Estimated by a model fitted to DFT

Compound  Symmetry  System  Method  Remark  Result
SiGe, ordered as zinc blende (the real alloy is random)  -  +2 state of interstitial Ba  estimated r2SCAN  -  hopping barrier for long-range diffusion 1.65 eV
crystalline InGaZnO4, with Ga and Zn ordered in rows  -  Ga on Zn's site next to Na on Zn's site  surrogate HSE06  -  binding energy (positive if they attract) (between neutral defects) 3.04 eV
rutile GeO2  -  substitutional Zr on the Ge site next to a single La atom replacing Ge  ML-estimated HSE06  shallow levels aren't counted  CBM-referenced depth of ε(+2/+1) 3.74 eV
wurtzite GaN  P63mc  complex of Ca on the Ga sublattice and the Ti_Ga substitutional defect at nearest-neighbour separation  surrogate HSE06  -  neutral complex dissociation energy 3.1 eV